ML-r²SCAN predicts that the a-SiO2/a-HfO2 heterostructure with a ternary oxide interlayer of 75 cation% Na and 25 cation% Ti (remark: a learned potential made the glass; this method failed a lab check; the HfO2 is largely crystalline) has a threshold voltage shift of -1.33 V.

ML-r2SCAN with hybrid band edges gives a 4H-SiC channel with an amorphous Al0.8Ge0.2O1.16N0.29 dielectric (remark: a learned potential made the glass; this method failed a lab check) an electron tunneling barrier of 0.4 eV.

ML-r²SCAN gives Ba2Mg2GeSi [P4mm] (remark: without LO-TO splitting) a highest Γ-point phonon frequency of 270 1/cm.

ML-HSE06 gives Al on Mg's site in MgCdTe2 [Pmn21] (remark: further charges may be stable) a (0/−1) CTL above the VBM of 2.3 eV.

ML-r2SCAN+rVV10 gives cubic GaP(110)/orthorhombic NbB(111) (remark: this method failed a lab check) an ideal work of separation of 2.4 J m⁻².

ML-r2SCAN+rVV10 predicts that I-43d Sc4C3(110) on P63/mmc MnSb(10-10) (remark: this method failed a lab check) has an ideal work of separation of 2.1 J m⁻².

ML-r2SCAN+rVV10 predicts that W30Te70 glass (remark: a learned potential made the glass) has a modulus of elasticity in tension of 32 GPa.

ML-r2SCAN+rVV10 predicts that tetragonal HgCdTe2(100) [zincblende (110)]/hexagonal CdS(10-10) (remark: this method failed a lab check) has an ideal work of separation of 0.4 J m⁻².

ML-r2SCAN+rVV10 with HSE06 band edges predicts that Fm-3m CaF2(111) on Pnma Ca2GeO4(101), fit 2 has a barrier height for holes going from the film to the substrate of -2.8 eV.

ML-r2SCAN with HSE06 band edges gives Ge vacancy in Cr12GeO20 [I23] (in the growth that favours it most) (remark: further charges may be stable) a formation energy (E_F = E_g/2) of 3.3 eV.

ML-r²SCAN predicts that Y2CuGa intermetallic [Fm-3m] has a plasma energy ħω_p of 3.3 eV.

ML-r2SCAN+rVV10 predicts that amorphous Te29Zr3Se68 (remark: a learned potential made the glass) has a modulus of elasticity in tension of 16 GPa.

ML-HSE06 predicts that RbLi2AlSi4O10F2 [C2] has a predicted E_g of 7.1 eV.

an ML model of the study of adsorption in HSE06 (starting from r2SCAN's structures) predicts that the (001) surface of Ir3Ag2 [P4/nmm] has a ΔE_ads(CO) at the HSE06 level of -0.3 eV.

ML-r2SCAN+rVV10 gives C8H5TlF3IO4 [P-1] an average electron effective mass of 5 m0.

ML-r2SCAN+rVV10 gives Fm-3m CaO(100) on F-43m BAs(110) (remark: this method failed a lab check) an ideal work of separation of 0.4 J m⁻².

ML-r²SCAN gives the (001) surface of La3Al5TaO14 [C2] an ionization potential (IP) of 3.3 eV.

ML-DD-r2SCANH with spin-orbit coupling predicts that TiNbCOF9 [P213] has a predicted E_g of 9.0 eV.

ML-r²SCAN gives CuXe15Zr16H16O48F32 [Cm] an E_form of -2.3 eV/atom.

ML-r2SCAN+rVV10 gives Ge4H6CaN6O8P2 [P21/c] a valence-band hole effective mass of 7 m0.

ML-r²SCAN predicts that a BiNb/amorphous Al2O3 stack (remark: a learned potential made the glass; this method failed a lab check) has a gate electrode EWF of 4.4 eV.

ML-RPBE gives ordered Hf0.2Zr0.8C (10-110) [R-3m] a DFT-RPBE adsorption energy E_ads of S of -1.2 eV.

ML-r2SCAN+rVV10 gives the (102) surface of Sc5Ag3 [I4/mcm] a surface energy σ of 1.5 J m⁻².

ML-HSE06 predicts that CdTeO4 (10-1) [P21/c] (from the bulk band edges) has an ionization potential (IP) of 8.7 eV.

ML-r2SCAN+rVV10 predicts that BaAgCuS2 [Cmme] has an isotope-pure κ_ph at T = 300 K, averaged over directions (BTE, r2SCAN) of 0.9 W m-1 K-1.

ML-r2SCAN+U predicts that MgNbV2Ni12O21 [Pm] has an E_form of -1.7 eV/atom.

ML-r2SCAN+rVV10 gives the (111) surface of Si3As2Se3 [P-4] (from the bulk band edges) an ionization potential (IP) of 5.7 eV.

ML-r2SCAN+rVV10 gives the (010) surface of Zn2In2Si3Sn3N10 [P1] an ionization potential (IP) of 4.7 eV.

ML-HSE06 on a learned potential's paths gives As migration by the interstitial mechanism in RbKZn2As2 [P-3m1] (path: the easiest) a migration energy barrier of 0.5 eV.

an ML model of a learned potential gives 75SiO2–17.5Y2O3–7.5Al2O3 glass (mol%) a density of 3.1 g cm⁻³.

ML-r2SCAN+rVV10 with HSE06 band edges predicts that cubic Fe(110) on orthorhombic Sn2S3(001) (remark: this method failed a lab check) has an n-type Schottky barrier of 0.6 eV.

ML-DD-r2SCANH with spin-orbit coupling predicts that BeZn3Te4Au6S9 [P-43m] has a predicted E_g of 0.9 eV.